Machine-learning estimates for real and hypothetical materials.

Calculations on Cd on In's site in In6TeO12 [R-3] with ML-r2SCAN with HSE06 band edges (remark: further charges may be stable) yield a transition level above valence band (+1/0) of 0.7 eV.
With ML-r2SCAN+rVV10, we obtain for a neutral F vacancy in AcF5 [I4/m] (F-rich) a formation energy of 1.3 eV.
Calculations on Bi4PdTe3 [R3m] with ML-r2SCAN+rVV10 yield a predicted band gap of 0.0 eV.
With ML-r2SCAN+rVV10 with HSE06 band edges, we obtain for the CoSi₂(110)/ZrNCl monolayer contact (remark: this method failed a lab check) an electron barrier of 0.3 eV.
Calculations on selenium-site carbon in epsilon-gallium selenide (under the most favorable growth conditions for the defect) with ML-r2SCAN+rVV10 with HSE06 band edges (remark: further charges may be stable) yield a formation energy with Fermi level in mid gap of 2.6 eV.
With ML-HSE06, we obtain for Cs2PbIBr5 [I4mm] a predicted band gap of 0.8 eV.
With ML-HSE06+D3, we obtain for MnO₃Cl [#36] a predicted band gap of 2.5 eV.
With ML-r2SCAN, we obtain for the (110) surface of Ag₄TiS₄ [#121] a surface energy of 0.3 J/m².
With ML-r2SCAN with HSE06's shift, we obtain for Si₀.₆₅Al₀.₂₄Sr₀.₁₁Ox glass (remark: a learned potential made the glass; this method failed a lab check) a predicted Tauc gap of 6.7 eV.
With ML-r2SCAN, we obtain for tantalum silicon yttrium oxynitride glass (Ta₀.₄₁Si₀.₄₁Y₀.₁₈O₁.₀₅₇N₀.₇₀₅) (remark: a learned potential made the glass) a formation energy of -2.3 eV/atom.
With ML-HSE06, we obtain for Na₄MnSbO₆ [#1] a predicted band gap of 3.0 eV.
With ML-r2SCAN, we obtain for a film of TaGe₂ on AlGaSb₂(110) an interface energy of 1.2 J/m².
Calculations on a neutral nitrogen-site vacancy in Y₂N [#162] (nitrogen chemical potential at its upper limit) with ML-r2SCAN yield a formation energy of 4.3 eV.
With ML-r2SCAN on a learned potential's paths, we obtain for N migration by the vacancy mechanism in BN [F-43m] (charge: -3, path: the easiest) a migration barrier of 4.6 eV.
With ML-r2SCAN, we obtain for Sc₂SiWO₈ [#82] an electronic permittivity of 4.7.
With ML-r2SCAN, we obtain for a film of Ir on AlN(101̄0) an interface energy of 3.0 J/m².
Calculations on the (110) surface of BiPO₄ (bismuth phosphate) [#198] with ML-r2SCAN yield a surface energy of 0.6 J/m².
Calculations on Pb₂Cu(BO₃)₂ [#12] with ML-r2SCAN yield a hole mass of 4 m_e.
With ML-r2SCAN with HSE06's shift, we obtain for amorphous Al75Hf16Si9 oxynitride with 44% N (remark: a learned potential made the glass; this method failed a lab check) a predicted Tauc gap of 4.3 eV.
Calculations on a film of TiIr₃(100) (Pm3̄m) on Si(110) (Fd3̄m), fit 2 with ML-r2SCAN+rVV10 (remark: this method failed a lab check) yield a work of separation of 5.3 J/m².
Calculations on Sr₃MoIBrO₅ [#15] with ML-r2SCAN yield an electron effective mass of 5 electron masses.
With ML-r2SCAN, we obtain for amorphous Si51Zr49 oxide (remark: a learned potential made the glass) a static dielectric constant of 10.
With ML-r2SCAN, we obtain for an amorphous SiO₂/HfO₂ gate stack with 75% Ga–25% Lu oxide dipole layer (remark: a learned potential made the glass; this method failed a lab check; the HfO2 is largely crystalline) a threshold shift of 0.03 V.
With ML-r2SCAN, we obtain for Sc2PAl3 [R-3m] a formation energy of -0.8 eV per atom.